Machine-learning estimates, not calculations

MgB-terminated MgB2(10−14) (aluminium diboride structure) covered by CuAu(101) by ML-predicted r²SCAN+rVV10 (remark: this method has passed no lab check, and failed one on pairs that react) => work of separation 2.43 J/m2
CaHBr(001) [P4/nmm]/MgGeAs2(001) [I-42d] by ML-predicted r²SCAN+rVV10 => work of separation 0.2 J/m2
Ni3P(110) [I-4]/As2Se3(010) [P21/c] by ML-predicted r²SCAN+rVV10 (remark: this method failed a lab check: work of separation) => work of separation 0.97 J/m2
ScSb(100) [Fm-3m]/NdPt2(100) [Fd-3m] by ML-predicted r²SCAN+rVV10 => work of separation 1.97 J/m2